Machine-learning estimates, not calculations

Compound  Space group  Case  Theory  Remark  Result
wurtzite ZnO  -  defect pair of a Be-for-Zn substitution and a S-for-O substitution  surrogate DFT-HSE06  -  binding energy (positive if they attract) (Be_Zn(+1) + S_O(0) → Be_Zn–S_O(+1)) 0.49 eV
hexagonal GaN  -  defect pair of an As-for-Ga substitution and a Mg-for-Ga substitution  ML-estimated DFT-HSE06  -  binding energy (positive if they attract) (As_Ga(+2) + Mg_Ga(-1) → As_Ga–Mg_Ga(+1)) 1.03 eV
diamond (C)  -  defect pair of substitutional Be and K at an interstitial site  ML-estimated DFT-HSE06  -  binding energy (positive if they attract) (Fermi level at the valence band's top) 2.1 eV
ferroelectric orthorhombic HfO₂  -  defect pair of a Ca-for-Hf substitution and a Zr-for-Hf substitution  ML-predicted DFT-HSE06  -  binding energy (positive if they attract) (Ca_Hf(-2) + Zr_Hf(0) → Ca_Hf–Zr_Hf(-2)) 0.04 eV
tetragonal ZrO₂  -  diffusion of the Sb(Zr)-V(Zr) complex, triply negative  surrogate DFT-HSE06  -  migration barrier 3.08 eV
InGaZnO₄  P2/m, monoclinic  defect pair of an Ag-for-Zn substitution and N at an interstitial site, an ordered alloy  ML-predicted DFT-HSE06  -  binding energy (positive if they attract) (Fermi level at the conduction band's bottom) -0.25 eV
ordered Hf₀.₅Zr₀.₅O₂  Pc, monoclinic  defect pair of a Mn-for-Hf substitution and Co at an interstitial site, an ordered alloy  surrogate DFT-HSE06  -  binding energy (positive if they attract) (Mn_Hf(-1) + Co_i(+1) → Mn_Hf–Co_i(0)) 1.34 eV
quartz (SiO₂)  P3₂21, trigonal  defect pair of a N-for-O substitution and a Te-for-O substitution  estimated DFT-HSE06  -  binding energy (positive if they attract) (between neutral defects) 0.73 eV
c-In₂O₃  -  defect pair of an As-for-O substitution and an O vacancy  ML-DFT-HSE06  -  binding energy (positive if they attract) (between neutral defects) 2.13 eV
CdTe  F-43m  Re migration by the interstitial mechanism, zinc-blende, charge +3  estimated DFT-r2SCAN  -  migration barrier 1.15 eV
rutile SnO2  P42/mnm  Ti on Sn's site next to a vacancy of Sn  surrogate DFT-HSE06  shallow levels aren't counted  transition level above valence band (+2/+1) 0.16 eV
alpha-Al2O3  R-3c  Sn on Al's site next to interstitial Na  estimated DFT-HSE06  shallow levels aren't counted  transition level above valence band (0/-2) 7.54 eV